Neural-network predictions for possibly hypothetical materials (not simulated directly).

When Sr3Ag2In4 (Amm2) is calculated with ML-r2SCAN, the compression modulus is 40 GPa.
When Sr2BaAs2 (Cmc21) is calculated with ML-r2SCAN+rVV10, the average lattice thermal conductivity κ_L at 300 K without isotope scattering (Boltzmann transport equation, r2SCAN) is 1.2 W/m·K.
We ran ML-r2SCAN on amorphous Co23Fe6Ni52Ta19 (remark: a learned potential made the glass; the modulus is about 15% above a fully relaxed glass's) and found that its modulus of elasticity in tension is 150 GPa.
When Ru3Bi on top of a-ZrO2 is calculated with ML-r2SCAN (remark: a learned potential made the glass; this method failed a lab check), the effective workfunction Φ_eff is 4.4 eV.
We ran ML-r2SCAN on the Hf2PdAl(001) surface (P4/nmm) and found that its E_vac − E_F is 4.2 eV.
We ran ML-r2SCAN+rVV10 on a dilute Rh solute in antimony (R-3m) and found that its heat of solution with respect to the pure elemental solute is 0.2 eV.
When the LuGa3O6(001) surface (Pca21) (from the bulk band edges) is calculated with ML-r2SCAN, the ionization potential (IP) is 7.5 eV.
We ran ML-r2SCAN+rVV10 on Ca2YHfBi4 (P2/m) and found that its predicted VBM–CBM gap is 0.0 eV.
We ran ML-r2SCAN on Ba3Cu2Sb2Mo2O16 (P-1) (remark: without LO-TO splitting) and found that its ω_max(Γ) is 845 cm-1.
When a vanadium atom occupying a Zr lattice site in zirconium(IV) nitride (Pnma) is calculated with an ML model of the study of a defect (r2SCAN, against HSE06's band edges) (remark: further charges may be stable), the E_f(defect) at E_F = (E_V + E_C)/2 for the most favorable chemical potentials is 1.3 eV.
When Sc3AuSiS7 (P63) is calculated with ML-r2SCAN (remark: without LO-TO splitting), the ω_max(Γ) is 546 cm-1.
We ran ML-r2SCAN+rVV10 on C11H13N2O5PZn (P21) and found that its CBM effective mass is 7 m0.
We ran ML-r2SCAN on MnSc2Te3S (Cm) (at 300 kelvin) and found that its κ_L (isotopically pure) is 1.9 W/m·K.
When strontium disulfide (I4/mcm) is calculated with ML-r2SCAN, the electronic part of the relative permittivity at the r²SCAN level is 5.0.
When bilayer SbPO3 is calculated with ML-r2SCAN+rVV10 (remark: this method failed a lab check), the interlayer separation energy is 0.32 J m-2.
When Mn4Ni5 (P4/mmm) is calculated with ML-r2SCAN, the compression modulus is 156 GPa.